compound & space group & functional & result \\
\hline
LaCu$_3$Ag$_5$GeSbPt$_{10}$ & #129 & ML-r²SCAN & formation enthalpy with spin-orbit coupling -0.3 eV per atom \\
Ca$_2$PtCu$_3$Ge$_4$ & #115 & ML-r²SCAN & minimum principal-axis bare plasma energy ħω_p,min 4.2 eV \\